Surrogate-model predictions

Calculations on Cu on Zr's site next to Ti on Zr's site in monoclinic ZrO2 in P21/c with ML-estimated DFT-HSE06 (remark: shallow levels aren't counted) yield a double acceptor level (−/2−) above E_v of 1.99 eV.

Calculations on interstitial N next to interstitial N in monoclinic HfO2 in P21/c with ML-DFT-HSE06 (remark: shallow levels aren't counted) yield a transition level (2+/0) above E_v of 2.35 eV.